Na2CaTiO4 (Pmn21, No. 31) by ML-r2SCAN meta-GGA => m_e* (DOS) 0.6 mₑ
Na2MgB4N4H20 (I41/a, No. 88) by ML-r2SCAN meta-GGA => m_e* (DOS) 0.9 mₑ
C21H16O3 (P21) by ML-r2SCAN+rVV10 => m_e* (DOS) 8 mₑ
KCoCrO3 (P21/m, No. 11) by ML-r2SCAN meta-GGA => m_e* (DOS) 4 mₑ
Ca3Ni2O5 (Immm, No. 71) by ML-r2SCAN+U => m_e* (DOS) 3 mₑ
C9H18BrNO2 (P21, No. 4) by ML-r2SCAN+rVV10 => m_e* (DOS) 5 mₑ
Ba2ZnSbAs (P21/m) by ML-r2SCAN+rVV10 => m_e* (DOS) 1.7 mₑ
MgIn2F8 (C2/m, No. 12) by ML-r2SCAN+rVV10 => m_e* (DOS) 0.5 mₑ
C10H6Br2Cl4CuS2 (C2/c, No. 15) by ML-r2SCAN+rVV10 => m_e* (DOS) 12 mₑ
C10H16Ga2Cl6As2 (C2/m, No. 12) by ML-r2SCAN+rVV10 => m_e* (DOS) 5 mₑ
Sr3CaO4 (Cmmm, No. 65) by ML-r2SCAN meta-GGA => m_e* (DOS) 1.0 mₑ
AgSON (C2/c, No. 15) by ML-r2SCAN meta-GGA => m_e* (DOS) 2.4 mₑ